Task: estimate the ML-DFT-r2SCAN result for Y4V3B3C5 (P-1).
Answer: plasma frequency 2.3 eV

Task: estimate the ML-DFT-r2SCAN result for Sc6Fe2Sn (Immm).
Answer: plasma frequency 1.5 eV

Task: estimate the ML-DFT-r2SCAN result for Ag3Pt2Zn (Pnma).
Answer: plasma frequency 5.4 eV

Task: estimate the ML-DFT-r2SCAN result for Ho$_4$C$_2$As (Cmcm).
Answer: plasma frequency 1.5 eV

Task: estimate the ML-DFT-r2SCAN result for YbPd2Al3 (Fmm2).
Answer: plasma frequency 3.7 eV

Q: What does ML-DFT-r2SCAN give for Ca$_5$RhAg$_4$ (P4/mmm)?
A: The plasma frequency is 5.1 eV.

Task: estimate the ML-DFT-r2SCAN result for Na$_3$In$_2$ (I2$_1$3).
Answer: plasma frequency 2.5 eV

Task: estimate the ML-DFT-r2SCAN result for LaRh$_2$ (Fd-3m).
Answer: Drude plasma frequency calculated with r2SCAN 3.4 eV

Task: estimate the ML-DFT-r2SCAN result for Ti$_4$Zn$_8$Ni$_9$H$_{27}$ (P4/mmm).
Answer: plasma frequency 2.6 eV

Q: What does ML-r2SCAN+rVV10 give for Ta$_2$RuOs (Fm-3m)?
A: The plasma frequency is 5.6 eV.

Q: What does ML-DFT-r2SCAN give for Mg$_6$RhZn (I4/mmm)?
A: The plasma frequency is 6.0 eV.

Q: What does ML-DFT-r2SCAN give for Mo$_2$Fe$_5$SiB$_2$ (P4/mbm)?
A: The plasma frequency is 2.2 eV.

Task: estimate the ML-DFT-r2SCAN result for RhPt7 (Pmmn).
Answer: plasma frequency 6.5 eV

Q: What does ML-DFT-r2SCAN give for Cr$_5$MnIr$_6$ (Immm)?
A: The plasma frequency is 3.9 eV.

Task: estimate the ML-DFT-r2SCAN result for Y$_3$Au$_3$Al$_8$ (C2/m).
Answer: plasma frequency 3.3 eV

Q: What does ML-DFT-r2SCAN give for Ni4Rh (I4/mmm)?
A: The Drude plasma frequency calculated with r2SCAN is 6.3 eV.

Task: estimate the ML-DFT-r2SCAN result for CoAuZn5 (P4/mmm).
Answer: plasma frequency 4.9 eV

Task: estimate the ML-r2SCAN+rVV10 result for Ta$_2$Nb$_4$In$_2$PbS$_{12}$ (P1).
Answer: plasma frequency 1.5 eV

Task: estimate the ML-DFT-r2SCAN result for Y$_4$Pd$_7$Sb$_6$ (R32).
Answer: plasma frequency 2.0 eV

Q: What does ML-DFT-r2SCAN give for Mg$_2$CuAg$_8$ (P4/mmm)?
A: The plasma frequency is 7.9 eV.

Q: What does ML-DFT-r2SCAN give for Sc2La3Ir3B4 (P2/m)?
A: The plasma frequency is 2.5 eV.

Task: estimate the ML-DFT-r2SCAN result for LaMgMn$_4$In$_{13}$Rh$_6$ (P2/m).
Answer: plasma frequency 2.5 eV

Task: estimate the ML-DFT-r2SCAN result for Ba$_2$Au$_3$Sn$_4$Sb (P-4m2).
Answer: plasma frequency 3.7 eV

Task: estimate the ML-DFT-r2SCAN result for YIrIn$_3$ (Pm-3m).
Answer: plasma frequency 3.4 eV

Q: What does ML-DFT-r2SCAN give for Cr$_4$Mn$_3$ (I4/mmm)?
A: The plasma frequency is 3.4 eV.

Q: What does ML-DFT-r2SCAN give for Pt$_6$Au$_2$In (C2/m)?
A: The plasma frequency is 4.2 eV.

Task: estimate the ML-DFT-r2SCAN result for Ba$_7$Cu$_4$Au (Cm).
Answer: plasma frequency 1.9 eV

Task: estimate the ML-DFT-r2SCAN result for RhAuGa (P-62m).
Answer: plasma frequency 4.2 eV

Q: What does ML-DFT-r2SCAN give for Sr4RhIr2 (P-31m)?
A: The plasma frequency is 2.7 eV.

Q: What does ML-r2SCAN+rVV10 give for Np$_6$Si$_2$Te$_3$S (C2/m)?
A: The plasma frequency is 1.3 eV.

Q: What does ML-DFT-r2SCAN give for Rh2Ir3Zn (P4/mmm)?
A: The plasma frequency is 6.6 eV.

Q: What does ML-DFT-r2SCAN give for Sr$_2$Co$_3$Si$_5$ (Ibam)?
A: The plasma frequency is 2.4 eV.